1. U2PdAs4 (P-4m2, No. 115): ML-r²SCAN resistivity at 300 K 69 μΩ cm
2. SrCr2(P2O7)2 (P-1, No. 2), V_O: ML-r²SCAN with HSE06 band edges (remark: further charges may be stable) transition level above valence band (+1/0) 1.9 eV